Surrogate-model predictions

{"formula": "cuprite copper(I) oxide", "case": "Cᵢ migration, doubly negative", "xc": "ML-predicted r2SCAN meta-GGA", "migration barrier [eV]": 1.22}
{"formula": "wurtzite aluminum nitride", "sg": "#186", "case": "O incorporated on the N sublattice neighboring La incorporated on the Al sublattice", "xc": "ML-estimated HSE06 hybrid DFT", "remark": "shallow levels aren't counted", "(+1/−1) level relative to the valence band maximum [eV]": 4.9}